# Approximate values from a learned model for real and hypothetical materials

Hf$_{2}$Cu/AlGaAs$_{2}$(001) contact / ML-r2SCAN meta-GGA / interface energy 0.09 J/m²
monoclinic zirconium scandium molybdenum carbide Zr$_{4}$Sc$_{2}$Mo$_{3}$C$_{6}$ (space group No. 15) / ML-r2SCAN meta-GGA / energy of formation -0.65 eV/atom